Machine-learning estimates, not calculations

Fm-3m HfC(100) on R-3 Y6WO12(11-20) by ML-estimated r2SCAN+rVV10 (remark: this method failed a lab check: work of separation) -> work of separation 1.04 J/m²
As₂O₅(101) with a Pt(111) overlayer by ML-estimated r2SCAN+rVV10 (remark: this method failed a lab check: work of separation) -> work of separation 1.17 J/m²
MgTe(112̄0) with a CaO(100) overlayer by ML-estimated r2SCAN+rVV10 -> work of separation 0.52 J/m²
GdNbO₄(110) with a RbCl(110) overlayer by ML-estimated r2SCAN+rVV10 -> work of separation 0.81 J/m²
Fm-3m Pd(100) on P63mc MgTe(10-10) by ML-estimated r2SCAN+rVV10 (remark: this method failed a lab check: work of separation) -> work of separation 1.74 J/m²
Sr₃P₂O₈(011̄2) with a LaRh₂(110) overlayer by ML-estimated r2SCAN+rVV10 (remark: this method failed a lab check: work of separation) -> work of separation 1.37 J/m²
NbSi₂(101̄0) with a MgAu(110) overlayer by ML-estimated r2SCAN+rVV10 -> work of separation 2.16 J/m²
Co₂Al₉(101) with a TiSi(001) overlayer by ML-estimated r2SCAN+rVV10 -> work of separation 3.36 J/m²